{"formula": "Mo3Tl on amorphous ZrO2", "xc": "ML-r2SCAN meta-GGA", "remark": "a learned potential made the glass", "unrelaxed interfacial separation energy per unit area [J m⁻²]": 1.02}
{"formula": "SrScHfSbO₆", "sg": "Pc", "case": "neutral O vacancy defect (Vac_O), O-rich growth conditions", "xc": "ML-r²SCAN+U", "formation energy [eV]": 5.09}
{"formula": "Pb (111) [Fm3̄m]/CuInO₂ (011̄2) [R3̄m] Schottky contact", "xc": "ML-r²SCAN+rVV10 with HSE06 band edges", "remark": "this method failed a lab check", "Schottky barrier to the conduction band [eV]": 0.24}
{"formula": "HfZrRhPd", "sg": "F4̄3m", "xc": "ML-r2SCAN meta-GGA", "estimated VBM–CBM gap [eV]": 0.00}
{"formula": "amorphous lanthanum-arsenic-sulfur (40 at.% La, 16 at.% As and 44 at.% S)", "xc": "ML-r²SCAN+rVV10", "remark": "a learned potential made the glass", "density [g/cm3]": 5.41}
{"formula": "TaSi₂/ZnS (001) interface", "xc": "ML-r2SCAN meta-GGA", "specific interfacial energy [J m⁻²]": 1.51}
{"formula": "crystalline TiWN2 on amorphous HfSiO4 with 2 O/nm² between them", "xc": "ML-r2SCAN meta-GGA", "remark": "a learned potential made the glass; this method failed a lab check", "Φm,eff [eV]": 4.63}
{"formula": "Nb₃SBr₇", "sg": "P3m1", "case": "Cd at an interstitial site (Cdᵢ)", "xc": "an ML model of the study of a defect (r²SCAN+rVV10, against HSE06's band edges)", "remark": "further charges may be stable", "defect formation energy at mid-gap under the most favorable growth conditions [eV]": 1.67}
{"formula": "C₁₈H₆Ti₃O₁₂", "sg": "P2₁/c", "xc": "ML-r²SCAN+rVV10", "enthalpy of formation [eV per atom]": -0.95}
{"formula": "AlGaN (Al fraction 0.875)/Mg₀.₂₅Cd₀.₀₆₂₅Zn₀.₆₈₇₅O heterostructure (substrate: GaN(0001))", "xc": "ML-HSE06+SOC", "remark": "this method failed a lab check", "valence band step from Mg₀.₂₅Cd₀.₀₆₂₅Zn₀.₆₈₇₅O to Al₀.₈₇₅Ga₀.₁₂₅N [eV]": -0.37}
{"formula": "Mo₆Os₇Ir₂N₃", "sg": "P6̄2m", "case": "(112̄1) facet", "xc": "ML-r2SCAN meta-GGA", "specific surface energy [J m⁻²]": 3.22}
{"formula": "GaPSe₄", "sg": "I4̄", "xc": "ML-r²SCAN+rVV10", "remark": "without LO-TO splitting", "highest phonon wavenumber at q = 0 (without LO–TO splitting) [1/cm]": 427}